monoclinic RhGa2ScO6 [P2_1]
functional: ML-r2SCAN meta-GGA
orientation-averaged linear expansion coefficient α(300 K): 5 10⁻⁶/K

ZrPdB [P-62m]
functional: ML-r2SCAN meta-GGA
orientation-averaged linear expansion coefficient α(300 K): 9 10⁻⁶/K

monoclinic PtAs2 [P2_1/c]
functional: ML-r2SCAN meta-GGA
orientation-averaged linear expansion coefficient α(300 K): 7 10⁻⁶/K

monoclinic TaBeYO5 [C2/c]
functional: ML-r2SCAN meta-GGA
orientation-averaged linear expansion coefficient α(300 K): 6 10⁻⁶/K

monoclinic TiSc2P3 [C2/m]
functional: ML-r²SCAN, quasi-harmonic to first order
α_V/3 at 300 K (r2SCAN): 9 10⁻⁶/K

tetragonal Ca3BN3 [P4/mmm]
functional: ML-r2SCAN meta-GGA
orientation-averaged linear expansion coefficient α(300 K): 12 10⁻⁶/K

B2S3 [Cmcm]
functional: ML-r²SCAN+rVV10, quasi-harmonic to first order
α_V/3 at 300 K (r2SCAN): 14 10⁻⁶/K

trigonal InLiSiF6 [P312]
functional: ML-r2SCAN meta-GGA
orientation-averaged linear expansion coefficient α(300 K): 24 10⁻⁶/K

hexagonal WB2 [P6_3/mmc]
functional: ML-r2SCAN meta-GGA
orientation-averaged linear expansion coefficient α(300 K): 5 10⁻⁶/K

rhombohedral VCaO2 [R-3m]
functional: ML-r²SCAN, quasi-harmonic to first order
α_V/3 at 300 K (r2SCAN): 9 10⁻⁶/K

tetragonal SnMg2SiAs4 [I-4]
functional: ML-r²SCAN+rVV10, quasi-harmonic to first order
α_V/3 at 300 K (r2SCAN): 5 10⁻⁶/K

triclinic BiScLa6O12 [P1]
functional: ML-r²SCAN, quasi-harmonic to first order
α_V/3 at 300 K (r2SCAN): 7 10⁻⁶/K

orthorhombic Hf3Th2 [Pbcm]
functional: ML-r²SCAN, quasi-harmonic to first order
α_V/3 at 300 K (r2SCAN): 8 10⁻⁶/K

monoclinic NiAg6Ge2Pd3 [Cm]
functional: ML-r2SCAN meta-GGA
orientation-averaged linear expansion coefficient α(300 K): 18 10⁻⁶/K

Mn3As2O8 [Cmce]
functional: ML-r²SCAN+U
orientation-averaged linear expansion coefficient α(300 K): 8 10⁻⁶/K

monoclinic Ta3Sc2NaO11 [C2/c]
functional: ML-r²SCAN, quasi-harmonic to first order
α_V/3 at 300 K (r2SCAN): 6 10⁻⁶/K